Rb4CaBr6 (R-3c)
functional: ML-r²SCAN+rVV10
remark: without LO-TO splitting
highest Γ-point phonon frequency: 198 cm⁻¹

Cd2BeMgY2S7 (P-1)
functional: ML-DFT-HSE06
high-frequency dielectric constant ε_∞: 5.54

β-Ga2O3(001) covered by LaOs2
functional: ML-r²SCAN with HSE06 band edges
remark: this method failed a lab check
electron barrier height: 0.00 eV

InP/AlSb on InP(001)
functional: ML-HSE06+SOC
remark: this method failed a lab check
VBM of InP relative to AlSb: -0.90 eV

Au2SbAsTe2 (P1)
functional: ML-r²SCAN+rVV10
incompressibility: 37.3 GPa

amorphous As20Sb27Se53
functional: ML-r²SCAN+rVV10
remark: a learned potential made the glass
density (d): 4.99 g/cc

MnNb/HfO2 stack
functional: ML-DFT-r2SCAN
remark: a learned potential made the glass
unrelaxed work of adhesion: 2.98 J/m^2

a-Ga0.23As0.06S0.71
functional: ML-r²SCAN+rVV10
remark: a learned potential made the glass
formation energy per atom: -0.32 eV/atom

a-Ti0.87Nb0.13O2.06
functional: ML-r²SCAN+rVV10
remark: a learned potential made the glass
density (d): 4.06 g/cc

P-3m1 La2O3(01-11) on P63/m Si3N4(0001)
functional: ML-r²SCAN+rVV10 with HSE06 band edges
VBM of La2O3 relative to Si3N4: -1.90 eV

PtTe2Br (C2/m)
functional: ML-r²SCAN+rVV10
estimated band gap: 0.00 eV

NiAl(110) coating on V-ended V3Si(001)
functional: ML-r²SCAN+rVV10
remark: this method failed a lab check
interfacial work of separation: 3.57 J/m^2